Estimated by a model fitted to DFT

When P42/mnm TaO2(100) on top of Im-3m K(111) is calculated with ML-estimated r2SCAN+rVV10, the ideal work of separation (W_sep) is 1.03 J m⁻².
When I4/m Hf5Te4(110) on top of P42/mnm RuO2(100) is calculated with ML-estimated r2SCAN+rVV10, the ideal work of separation (W_sep) is 2.53 J m⁻².